Output of a DFT surrogate for real and hypothetical materials:

When cubic ScTaP (No. 221) is calculated with ML-DFT (r2SCAN), the E<sub>f</sub> is -0.89 eV atom⁻¹.
We ran ML-DFT (r2SCAN) on orthorhombic Cd<sub>2</sub>OSe (No. 59) and found that its average LTC at room temperature excluding isotope scattering, from r2SCAN Boltzmann transport calculations is 2.20 W/(m K).
We ran ML-r2SCAN+rVV10 on tetragonal Nd<sub>10</sub>V<sub>2</sub>P<sub>3</sub>O<sub>5</sub> (No. 141) and found that its compression modulus is 103 GPa.
When amorphous Si<sub>0.6</sub>B<sub>0.28</sub>Li<sub>0.12</sub>O<sub>1.68</sub> is calculated with ML-r2SCAN+rVV10 (remark: a learned potential made the glass), the mass per unit volume is 2.15 g/cm3.